formula; symmetry; case; method; remark; result
CaAl3; P4/m; -; ML-r²SCAN; -; intrinsic resistivity at 300 K 18.8 μΩ cm
Ge1 Ni1 O3; Pnma, #62; neutral O vacancy defect, O-rich limit; ML-HSE06; -; defect formation enthalpy ΔH_f 4.38 eV
AlLa electrode on a-Al2O3; -; -; ML-r²SCAN; a learned potential made the glass; unrelaxed work of separation 2.35 J m-2
Ag3 Al24 Fe21 Mg1 Sr2; Fmmm, #69; -; ML-r²SCAN; -; ΔH_f -0.19 eV/atom